Predictions of a model fitted to DFT for real and hypothetical materials

Calculations on Ga2Al3La (C2/m, monoclinic) with ML-r2SCAN meta-GGA yield a width of the hyperbolic frequency range of 0.00 eV. With ML-r2SCAN meta-GGA, we obtain for Cr3NiSr (I4mm, tetragonal) a cohesive energy of 3.2 eV atom⁻¹. With ML-r²SCAN+rVV10 with HSE06 band edges, we obtain for orthorhombic ScAlN2(010) [wurtzite (10-10)]/rhombohedral potassium lutetium sulfide (10-14) a CBO (ScAlN2 − KLuS2) of 1.2 eV. Calculations on a (11-3) slab of Sn8Pd2Sb (P1, triclinic) with ML-r2SCAN meta-GGA yield a mean of the two principal surface stresses (tension positive) of 0.6 N/m.